Machine-learning estimates (not simulated directly).

At the ML-DFT-r2SCAN level, Ti3Zr on amorphous HfO2 with 4.5 O/nm² between them (remark: a learned potential made the glass) shows an unrelaxed interfacial separation energy per unit area of 3.79 J/m2.
According to ML-DFT-r2SCAN, Cr3Ru on amorphous HfO2 (remark: a learned potential made the glass) has an unrelaxed interfacial separation energy per unit area of 2.88 J/m2.
According to ML-DFT-r2SCAN, crystalline ZrW on amorphous HfO2 (remark: a learned potential made the glass) has an unrelaxed interfacial separation energy per unit area of 3.64 J/m2.
At the ML-DFT-r2SCAN level, the Hf3Pb/a-SiO2 interface (remark: a learned potential made the glass) shows an unrelaxed interfacial separation energy per unit area of 0.96 J/m2.
At the ML-DFT-r2SCAN level, the BiLa/a-SiO2 interface (remark: a learned potential made the glass) shows an unrelaxed interfacial separation energy per unit area of 1.24 J/m2.
At the ML-DFT-r2SCAN level, largely disordered Pb on amorphous HfSiO4 (remark: a learned potential made the glass) shows an unrelaxed interfacial separation energy per unit area of 0.23 J/m2.
At the ML-DFT-r2SCAN level, the Co3Ir/a-Al2O3 interface, with 2 interfacial O atoms per nm² (remark: a learned potential made the glass) shows an unrelaxed interfacial separation energy per unit area of 1.86 J/m2.
According to ML-DFT-r2SCAN, the crystalline PdW/a-HfO2 interface, with 4.5 interfacial O atoms per nm² (remark: a learned potential made the glass) has an unrelaxed interfacial separation energy per unit area of 2.69 J/m2.
At the ML-DFT-r2SCAN level, the W3Ni/a-HfO2 interface (remark: a learned potential made the glass) shows an unrelaxed interfacial separation energy per unit area of 2.76 J/m2.
According to ML-DFT-r2SCAN, Au3Nb on amorphous Al2O3 (remark: a learned potential made the glass) has an unrelaxed interfacial separation energy per unit area of 0.67 J/m2.
At the ML-DFT-r2SCAN level, the crystalline Cr3Zn/a-HfO2 interface (remark: a learned potential made the glass) shows an unrelaxed interfacial separation energy per unit area of 2.64 J/m2.
According to ML-DFT-r2SCAN, AuSc on amorphous Al2O3 (remark: a learned potential made the glass) has an unrelaxed interfacial separation energy per unit area of 2.82 J/m2.
At the ML-DFT-r2SCAN level, the HfTa/a-HfSiO4 interface, with 4.5 interfacial O atoms per nm² (remark: a learned potential made the glass) shows an unrelaxed interfacial separation energy per unit area of 2.21 J/m2.
According to ML-DFT-r2SCAN, the Ag3Mo/a-Al2O3 interface (remark: a learned potential made the glass) has an unrelaxed interfacial separation energy per unit area of 0.63 J/m2.
According to ML-DFT-r2SCAN, the crystalline AlRu/a-Al2O3 interface, with 2 interfacial O atoms per nm² (remark: a learned potential made the glass) has an unrelaxed interfacial separation energy per unit area of 2.19 J/m2.
At the ML-DFT-r2SCAN level, Ru3Hf on amorphous ZrO2 with 4.5 O/nm² between them (remark: a learned potential made the glass) shows an unrelaxed interfacial separation energy per unit area of 3.70 J/m2.